# Predictions of a model fitted to DFT for known or invented materials (not first-principles results)

Within an ML model of a dielectric-dependent hybrid + spin-orbit coupling, a β-(InxGa1−x)2O3 (x = 0.125)/β-Al1.25In0.5Ga0.25O3 heterostructure (substrate: β-Al0.75In0.5Ga0.75O3(010)) (remark: this method failed a lab check) is found to have a band offset VBM(β-In0.25Ga1.75O3) − VBM(β-Al1.25In0.5Ga0.25O3) of 0.13 eV. Within an ML model of a dielectric-dependent hybrid + spin-orbit coupling, PbZr0.25Ge0.75O3/BaHf0.5Sn0.5O3 on KTaO3(001) (remark: this method failed a lab check) is found to have a band offset VBM(PbZr0.25Ge0.75O3) − VBM(BaHf0.5Sn0.5O3) of 1.17 eV. Within an ML model of a dielectric-dependent hybrid + spin-orbit coupling, a PbHfO3/KTaxSb1−xO3 (x = 0.5) heterostructure (substrate: KTaO3(001)) (remark: this method failed a lab check) is found to have a band offset VBM(PbHfO3) − VBM(KTa0.5Sb0.5O3) of 1.23 eV. Within an ML model of a dielectric-dependent hybrid + spin-orbit coupling, a β-Al0.5In0.25Ga1.25O3/β-AlxIn1−xGaO3 (x = 0.75) heterostructure (substrate: β-AlGaO3(010)) (remark: this method failed a lab check) is found to have a band offset VBM(β-Al0.5In0.25Ga1.25O3) − VBM(β-Al0.75In0.25GaO3) of 0.10 eV. Within an ML model of a dielectric-dependent hybrid + spin-orbit coupling, a BaxCa1−xZrO3 (x = 0.5)/La0.5Bi0.5In0.5Y0.5O3 heterostructure (substrate: K0.5Ag0.5TaO3(001)) (remark: this method failed a lab check) is found to have a band offset VBM(Ba0.5Ca0.5ZrO3) − VBM(La0.5Bi0.5In0.5Y0.5O3) of -1.33 eV. a SrHfO3/LaScO3 heterostructure (substrate: PrScO3(001)) was studied in an ML model of a dielectric-dependent hybrid + spin-orbit coupling (remark: this method failed a lab check), where its band offset VBM(SrHfO3) − VBM(LaScO3) equals -0.54 eV. Within an ML model of a dielectric-dependent hybrid + spin-orbit coupling, a BaTiO3/LaScO3 heterostructure (substrate: KTaO3(001)) (remark: this method failed a lab check) is found to have a band offset VBM(BaTiO3) − VBM(LaScO3) of 0.23 eV. β-Al0.25Ga1.75O3/β-Ga2O3 on β-Al0.25Ga1.75O3(010) was studied in an ML model of a dielectric-dependent hybrid + spin-orbit coupling (remark: this method failed a lab check), where its band offset VBM(β-Al0.25Ga1.75O3) − VBM(β-Ga2O3) equals 0.03 eV.